Surrogate-model predictions

ML-r²SCAN+rVV10 gives Ia-3 Ho2O3(100) on I41/a CaWO4(001) an interfacial work of separation of 1.2 J/m^2. ML-r²SCAN+rVV10 gives monoclinic HfO2(10-1) on top of trigonal MgBr2(0001) an interfacial work of separation of 0.29 J/m^2. ML-r²SCAN+rVV10 predicts that Fm-3m Co(111) on P63/mcm Ti5Si3(0001) has an interfacial work of separation of 4.33 J/m^2. ML-r²SCAN+rVV10 predicts that fcc Co(100) on top of tetragonal CuBSe2(101) (remark: this method failed a lab check: work of separation) has an interfacial work of separation of 2.1 J/m^2.